# Output of a DFT surrogate for possibly hypothetical materials

When Ba$_{2}$YNi$_{3}$O$_{7}$ (space group Pmmm) is calculated with ML-r2SCAN+U, the plasma frequency is 2.1 eV.

We ran ML-r2SCAN+rVV10 on the V$_{Sr}^{0}$ defect in SrCN$_{2}$ (space group R$\bar{3}$m) (under strontium-rich conditions) and found that its formation energy is 8.1 eV.

When Cs$_{2}$ZnVS$_{4}$ (space group Fddd) is calculated with ML-HSE06, the electronic permittivity is 3.9.

When CdZnTe$_{2}$(001) covered by Ni$_{2}$P is calculated with ML-r2SCAN with HSE06 band edges (remark: this method failed a lab check), the electron barrier is 0.8 eV.

When Na$_{2}$RuTeO$_{6}$ (space group R3) is calculated with ML-r2SCAN+rVV10, the estimated band gap is 0.6 eV.

When the Al$_{x}$Ga$_{1-x}$As (x = 0.75)/HgSe heterojunction, strained to Si$_{0.59}$Ge$_{0.41}$ (001) is calculated with ML-HSE06+SOC (remark: this method failed a lab check), the electron barrier from the first layer into the second is -1.3 eV.

When the HgSe/Hg$_{x}$Cd$_{1-x}$S (x = 0.5625) heterojunction, strained to InP (001) is calculated with ML-HSE06+SOC (remark: this method failed a lab check), the electron barrier from the first layer into the second is 0.4 eV.

When Y$_{14}$Zr$_{21}$Cr$_{7}$Fe$_{7}$Ge$_{29}$ (space group P$\bar{4}$m2) is calculated with ML-r²SCAN, the shear modulus is 71 GPa.

When Sr$_{5}$O$_{4}$(OH)$_{2}$ (space group P$\bar{3}$m1) is calculated with ML-HSE06, the estimated band gap is 4.8 eV.

We ran ML-r²SCAN on Ag$_{2}$KAl$_{2}$Si$_{3}$P$_{6}$ (space group P$\bar{1}$) and found that its mean lattice thermal conductivity with one isotope of each element at 300 K by the Boltzmann equation in r2SCAN is 1.8 W/(m K).

We ran ML-r2SCAN+rVV10 on FrPuS$_{2}$ (space group R$\bar{3}$m) and found that its electron effective mass is 8 m_e.

We ran ML-r2SCAN+rVV10 on a-Ta$_{2}$O$_{5}$–TiO$_{2}$ (72.4 mol% Ta$_{2}$O$_{5}$, 27.6 mol% TiO$_{2}$) (remark: a learned potential made the glass) and found that its density is 7.1 g/cm³.